Machine-learning estimates, not calculations

Compound; Space group; System; Method; Result
AlN; -; Ba_Al-Ti_Al pair; ML-estimated HSE; binding energy (positive if they attract) (Ba_Al(-1) + Ti_Al(0) → Ba_Al–Ti_Al(-1)) 0.27 eV
4H-SiC; P6_3mc; Ga_Si-Zr_Si pair; surrogate HSE; binding energy (positive if they attract) (Ga_Si(-1) + Zr_Si(0) → Ga_Si–Zr_Si(-1)) 0.04 eV
cubic Sc2O3; Ia-3; La on Sc's site next to Sn on Sc's site; surrogate HSE; binding energy (positive if they attract) (La_Sc(0) + Sn_Sc(+1) → La_Sc–Sn_Sc(+1)) 0.14 eV
cubic diamond (C); -; N_C-Fe_i pair; surrogate HSE; binding energy (positive if they attract) (N_C(+1) + Fe_i(+1) → N_C–Fe_i(+2)) -0.47 eV
cubic BN; F-43m; Ca_B-Sn_B pair; surrogate HSE; binding energy (positive if they attract) (Ca_B(-1) + Sn_B(-1) → Ca_B–Sn_B(-2)) 0.17 eV
GaN; -; As_N-Na_Ga pair; ML-predicted HSE; binding energy (positive if they attract) (As_N(0) + Na_Ga(-1) → As_N–Na_Ga(-1)) 0.9 eV
monoclinic HfO2; -; V_O-N_i pair; ML-estimated HSE; binding energy (positive if they attract) (between neutral defects) 3.41 eV
GaSb; -; O_Sb-Ti_Ga pair; estimated HSE; binding energy (positive if they attract) (O_Sb(+1) + Ti_Ga(+1) → O_Sb–Ti_Ga(+2)) 0.14 eV
InP; -; As_P-Nb_In pair; ML-predicted HSE; binding energy (positive if they attract) (As_P(0) + Nb_In(0) → As_P–Nb_In(0)) 0.23 eV
Si; -; Pd_Si-C_i pair; surrogate HSE; binding energy (positive if they attract) (Pd_Si(-1) + C_i(0) → Pd_Si–C_i(-1)) 1.71 eV
GaAs; -; Ga_As-W_Ga pair; ML-predicted HSE; binding energy (positive if they attract) (Ga_As(-1) + W_Ga(+2) → Ga_As–W_Ga(+1)) 2.17 eV
CaF2; Fm-3m; O on F's site next to a vacancy of F; ML-predicted HSE; binding energy (positive if they attract) (O_F(-1) + v_F(-1) → O_F–v_F(-2)) -0.55 eV
MgO; -; Nb_Mg-Cu_i pair; ML-predicted HSE; binding energy (positive if they attract) (Fermi level at the valence band's top) -2.31 eV
monoclinic InGaZnO4; P2/m; Sr_In-Zn_Ga pair, an ordered alloy; ML-estimated HSE; binding energy (positive if they attract) (Sr_In(-1) + Zn_Ga(0) → Sr_In–Zn_Ga(-1)) 0.13 eV
θ-Al2O3; C2/m; Cd_Al-Ta_Al pair; surrogate HSE; binding energy (positive if they attract) (Cd_Al(-1) + Ta_Al(+2) → Cd_Al–Ta_Al(+1)) 1.17 eV
cubic Y2O3; -; Na_Y-Zn_Y pair; ML-HSE; binding energy (positive if they attract) (between neutral defects) 1.21 eV
monoclinic HfZrO4; Pc; Sc_Hf-O_i pair, an ordered alloy; ML-predicted HSE; binding energy (positive if they attract) (Sc_Hf(-1) + O_i(-2) → Sc_Hf–O_i(-3)) -0.04 eV
monoclinic ZrO2; P2_1/c; B_Zr-Co_i pair; ML-HSE; binding energy (positive if they attract) (B_Zr(-1) + Co_i(+3) → B_Zr–Co_i(+2)) 2.38 eV
α-quartz SiO2; P3221; interstitial K next to interstitial Li; ML-estimated HSE; binding energy (positive if they attract) (between neutral defects) 3.83 eV
zinc-blende SiGe; F-43m; Hf on Ge's site next to In on Si's site, an ordered alloy; estimated HSE; binding energy (positive if they attract) (Hf_Ge(0) + In_Si(-1) + h⁺ → Hf_Ge–In_Si(0)) 0.19 eV
AlAs; -; Cd_Al-V_As pair; estimated HSE; binding energy (positive if they attract) (Cd_Al(-1) + v_As(+1) → Cd_Al–v_As(0)) 1.32 eV
2H-WSe2; P63/mmc; O on Se's site next to Sn on W's site; surrogate HSE; binding energy (positive if they attract) (O_Se(0) + Sn_W(0) → O_Se–Sn_W(0)) 0.23 eV
rutile TiO2; P4_2/mnm; Cl_O-Zn_Ti pair; ML-predicted HSE; binding energy (positive if they attract) (Cl_O(+1) + Zn_Ti(0) → Cl_O–Zn_Ti(+1)) 0.72 eV
hexagonal La2O3; P-3m1; Ag on La's site next to interstitial H; ML-HSE; binding energy (positive if they attract) (Ag_La(-2) + H_i(+1) → Ag_La–H_i(-1)) 0.88 eV
beta-Si3N4; -; Be_Si-Sn_Si pair; estimated HSE; binding energy (positive if they attract) (Be_Si(-2) + Sn_Si(-2) → Be_Si–Sn_Si(-4)) -1.39 eV
molybdenite (MoS2); P6_3/mmc; Mg_Mo-Zn_Mo pair; ML-estimated HSE; binding energy (positive if they attract) (Fermi level at the valence band's top) 1.18 eV
orthorhombic Si2N2O; Cmc2_1; I_O-Be_i pair; ML-estimated HSE; binding energy (positive if they attract) (I_O(-1) + Be_i(0) → I_O–Be_i(-1)) 0.79 eV
beta-Ga2O3; C2/m; Sn_Ga-N_i pair; ML-estimated HSE; binding energy (positive if they attract) (between neutral defects) 1.9 eV